Output of a DFT surrogate for materials that may not exist (not calculations).

1. CaIn8La2Mg5 in I4/mmm, tetragonal: ML-r2SCAN ħω_p,min 3.42 eV
2. AsCoOs in P2/c, monoclinic: ML-r2SCAN ħω_p,min 1.69 eV
3. C6Nd2Re3 in C2/c, monoclinic: ML-r2SCAN ħω_p,min 1.83 eV
4. K3Hf3Ta7N11 in P1: ML-r2SCAN ħω_p,min 0.83 eV
5. Mg2SnZn in P4/mmm, tetragonal: ML-r2SCAN ħω_p,min 8.08 eV
6. Ge4Ni6Sc in P-6m2, hexagonal: ML-r2SCAN ħω_p,min 2.73 eV
7. CaInRh2 in P6_3/mmc, hexagonal: ML-r2SCAN ħω_p,min 2.89 eV
8. InRuPd4 in Pnc2: ML-r2SCAN+U ħω_p,min 2.75 eV
9. La2MgNiSn6 in P-3m1, trigonal: ML-r2SCAN ħω_p,min 2.77 eV
10. Cr2Nb3Pd3V16 in Imm2, orthorhombic: ML-r2SCAN ħω_p,min 1.83 eV
11. GeLa4Pd2Zn in R-3m, rhombohedral: ML-r2SCAN ħω_p,min 2.70 eV
12. AsPr4SSe2 in P2/m, monoclinic: ML-r2SCAN ħω_p,min 3.91 eV